Learned estimates of DFT results for possibly hypothetical materials.

ML-r2SCAN+rVV10 run on amorphous zinc silicon boron germanium oxide (Zn0.42Si0.25B0.18Ge0.15O1.49) (remark: a learned potential made the glass) finished: formation energy per atom = -2.19 eV per atom
ML-DFT (r2SCAN) run on Ge6ZnAl2 (P-62m) finished: ωp = 2.80 eV